Estimates for ideal, clean interfaces

## P-6m2 LiPd(10-11) on P63/mmc TaS2(0001)
estimated r²SCAN+rVV10 results
interfacial work of separation: 1.94 J m-2

## hexagonal Zr5Si3(10-10) on a face-centered cubic Pd(111) substrate
estimated r²SCAN+rVV10 results
interfacial work of separation: 4.93 J m-2

## cubic TiRu(111) on a cubic PbSe(100) substrate
estimated r²SCAN+rVV10 results
remark: this method failed a lab check: work of separation
interfacial work of separation: 2.37 J m-2

## P6/mmm YCu5(0001) on P-3m1 TiTe2(0001)
estimated r²SCAN+rVV10 results
interfacial work of separation: 1.47 J m-2

## P63/mmc NiAs(10-10) on P-3m1 MgI2(0001)
estimated r²SCAN+rVV10 results
remark: this method failed a lab check: work of separation
interfacial work of separation: 0.22 J m-2

## Au(001)/NbN(110)
estimated r²SCAN+rVV10 results
remark: this method has passed no lab check, and failed one on pairs that react
interfacial work of separation: 2.54 J m-2

## hexagonal MnSb(10-10) on a tetragonal Cu2ZnSiTe4(001) substrate
estimated r²SCAN+rVV10 results
remark: this method failed a lab check: work of separation
interfacial work of separation: 0.66 J m-2

## I4/mmm Sm2O2Te(101) on Fm-3m CaF2(111)
estimated r²SCAN+rVV10 results
interfacial work of separation: 0.66 J m-2

## D8m V5Si3(101) on an orthorhombic Sc2Te3(001) substrate
estimated r²SCAN+rVV10 results
remark: this method failed a lab check: work of separation
interfacial work of separation: 1.77 J m-2

## Cr(110)/MoN(10−11)
estimated r²SCAN+rVV10 results
remark: this method has passed no lab check, and failed one on pairs that react
interfacial work of separation: 4.02 J m-2

## Be(0001)/Li3PO4(010)
estimated r²SCAN+rVV10 results
remark: this method failed a lab check: a work of adhesion's change between two substrates
interfacial work of separation: 0.66 J m-2

## trigonal Ta2C(0001) on a tetragonal Ga2AsP(100) [zincblende (110)] substrate
estimated r²SCAN+rVV10 results
remark: this method failed a lab check: work of separation
interfacial work of separation: 3.19 J m-2

## Sc(0001)/GaPO4(01−12)
estimated r²SCAN+rVV10 results
remark: this method failed a lab check: a work of adhesion's change between two substrates
interfacial work of separation: 2.92 J m-2

## cubic Pd3Sn(100) on a cubic CoAl(110) substrate
estimated r²SCAN+rVV10 results
interfacial work of separation: 3.9 J m-2

## cubic CoSi2(111) on a rhombohedral RbNdSe2(10-14) substrate
estimated r²SCAN+rVV10 results
remark: this method failed a lab check: work of separation
interfacial work of separation: 0.74 J m-2

## tetragonal Cr5B3(101) on a cubic TiRu(110) substrate
estimated r²SCAN+rVV10 results
interfacial work of separation: 5.07 J m-2

## hexagonal ZrB2(10-11) on a TiSi2(001) [Fddd] substrate
estimated r²SCAN+rVV10 results
interfacial work of separation: 3.23 J m-2

## P63mc AlN(10-10) on P4/mmm K2PtCl4(111)
estimated r²SCAN+rVV10 results
interfacial work of separation: 0.6 J m-2

## Cu3Au-type VIr3(110) on a face-centered cubic Au(100) substrate
estimated r²SCAN+rVV10 results
interfacial work of separation: 3.64 J m-2

## P4/mmm NbIr(101) on I4/mcm Ta2Ni(211)
estimated r²SCAN+rVV10 results
interfacial work of separation: 5.16 J m-2

## α-Al(111) on an orthorhombic YGe(001) substrate
estimated r²SCAN+rVV10 results
interfacial work of separation: 1.62 J m-2

## tetragonal YB4(100) on an orthorhombic perovskite BaTiO3(010) substrate
estimated r²SCAN+rVV10 results
remark: this method failed a lab check: work of separation
interfacial work of separation: 1.13 J m-2

## orthorhombic VB(010) on an orthorhombic Y3Ge5(001) substrate
estimated r²SCAN+rVV10 results
interfacial work of separation: 4.8 J m-2

## tetragonal AgGaS2(110) on a trigonal MgCl2(0001) substrate
estimated r²SCAN+rVV10 results
interfacial work of separation: 0.16 J m-2